| Formula | Symmetry | System | Functional | Remark | Result |
|---|---|---|---|---|---|
| orthorhombic GaMnF4 | #36 | - | ML-HSE06 | - | predicted E_gap 4.40 eV |
| Cu2CaSnS4 | I-42m | Cu vacancy | ML-r2SCAN with HSE06 band edges | further charges may be stable | (0/-) defect level above the top of the valence band 0.10 eV |